Estimates for ideal, clean interfaces

## beryllium (10-11)/lithium selenide (111) interface
estimated r²SCAN+rVV10 results
remark: this method failed a lab check: work of separation
work of separation W<sub>sep</sub>: 0.5 J m-2

## triiron aluminide (100)/Pt<sub>2</sub>B (10-10) interface
estimated r²SCAN+rVV10 results
work of separation W<sub>sep</sub>: 4.4 J m-2